Estimated by a model fitted to DFT

Q: What does estimated r2SCAN+rVV10 give for P63/mmc Mo2GaC(10-10) on Pnma GdAlO3(001) (remark: this method failed a lab check: work of separation)?
A: The W_sep is 1.1 J/m².

Task: estimate the estimated r2SCAN+rVV10 result for the HfSi₂(010) (Cmcm)/Ga₂O₃(01-12) (R-3c) interface (remark: this method failed a lab check: work of separation).
Answer: W_sep 2.7 J/m²

Task: estimate the estimated r2SCAN+rVV10 result for the NbN(10-10) (P-6m2)/CaO(100) (Fm-3m) interface (remark: this method failed a lab check: work of separation).
Answer: W_sep 0.8 J/m²

Task: estimate the estimated r2SCAN+rVV10 result for Im-3m Fe(110) on Fm-3m HoTe(100).
Answer: W_sep 2 J/m²

Task: estimate the estimated r2SCAN+rVV10 result for the Bi₂Ru₂O₇(111) (Fd-3m)/Fe₃Al₂Si₄(001) (Cmcm) interface.
Answer: W_sep 3.2 J/m²

Q: What does estimated r2SCAN+rVV10 give for the KCl(100) (Fm-3m)/BeF₂(10-11) (P3₁21) interface?
A: The W_sep is 0.4 J/m².

Task: estimate the estimated r2SCAN+rVV10 result for the Li₂CeN₂(0001) (P-3m1)/SiC₂N₄(111) (Pn-3m) interface.
Answer: W_sep 1.5 J/m²

Q: What does estimated r2SCAN+rVV10 give for the TiB(210) (FeB structure)/Ni(111) interface (remark: this method has passed no lab check, and failed one on pairs that react)?
A: The W_sep is 4.8 J/m².

Task: estimate the estimated r2SCAN+rVV10 result for Pm-3n V3Si(111) on I4/mmm Ca4Sb2O(001) (remark: this method failed a lab check: work of separation).
Answer: W_sep 1.4 J/m²

Q: What does estimated r2SCAN+rVV10 give for Pm-3m HoRh(100) on Fm-3m Pd(111)?
A: The W_sep is 4.3 J/m².

Task: estimate the estimated r2SCAN+rVV10 result for the AlTi₄N₃(0001) (P6₃/mmc)/FePd(101) (P4/mmm) interface.
Answer: W_sep 4.6 J/m²

Q: What does estimated r2SCAN+rVV10 give for the FeNi₃(100) (Pm-3m)/HfO₂(110) (Pca2₁) interface (remark: this method failed a lab check: work of separation)?
A: The W_sep is 2.2 J/m².

Q: What does estimated r2SCAN+rVV10 give for the Ta₃Al₂C(100) (P4₁32)/Ca₄As₂O(001) (I4/mmm) interface (remark: this method failed a lab check: work of separation)?
A: The W_sep is 1.6 J/m².

Task: estimate the estimated r2SCAN+rVV10 result for the Si₃N₄(10-10) (P31c)/BaB₂Se₆(001) (Cmce) interface.
Answer: W_sep 0.7 J/m²

Q: What does estimated r2SCAN+rVV10 give for the PdSi(011) (Pnma)/Cu₃Sn(100) (Pmmn) interface?
A: The W_sep is 2.2 J/m².

Task: estimate the estimated r2SCAN+rVV10 result for the Mo₂C(010) (Pbcn)/Rh₂O₃(001) (Pbcn) interface (remark: this method failed a lab check: work of separation).
Answer: W_sep 4 J/m²